CuInMo2Se8 in C2/c, No. 15 by ML-GW (G0W0@r2SCAN) => predicted band gap 0.98 eV
Be2Zn2Po5TeMo in P-4m2, No. 115 by ML-hybrid DFT (HSE06) => predicted band gap 0.46 eV
BaBiMo6S9 in Imm2, No. 44 by ML-hybrid DFT (HSE06) => predicted band gap 0.06 eV
AlReO4 in C2/m, No. 12 by ML-hybrid DFT (HSE06) => predicted band gap 0.79 eV
Sb2Se2O in Pnma, No. 62 by ML-HSE06+D3 => predicted band gap 1.18 eV
MgClBr in C2/m, No. 12 by ML-hybrid DFT (HSE06) => predicted band gap 6.05 eV
InAuCl4 in P4122, No. 91 by ML-hybrid DFT (HSE06) => predicted band gap 3.19 eV
Cs2OsF6 (cesium hexafluoroosmate(IV)) in F-43m, No. 216 by ML-hybrid DFT (HSE06) => predicted band gap 2.37 eV
Cs2BWClO8 in Pbcm, No. 57 by ML-hybrid DFT (HSE06) => predicted band gap 5.50 eV
AuTa3Te6 in Pnma, No. 62 by ML-hybrid DFT (HSE06) => predicted band gap 0.00 eV
ZrTiCu2Sb4 in I-42d, No. 122 by ML-DD-r2SCANH with spin-orbit coupling => predicted band gap 0.37 eV
ScSe2 in C2/m by ML-hybrid DFT (HSE06) => predicted band gap 0.98 eV
Cs2Pb2Se3 in C2/c, No. 15 by ML-GW (G0W0@r2SCAN) => predicted band gap 2.06 eV
Rb2K2BeAs2 in R-3m, No. 166 by ML-hybrid DFT (HSE06) => predicted band gap 1.40 eV
LiMg2GaS4 in Pmn21 by ML-GW (G0W0@r2SCAN) => predicted band gap 5.28 eV
Ba3AgF7 in Cmcm, No. 63 by ML-hybrid DFT (HSE06) => predicted band gap 4.60 eV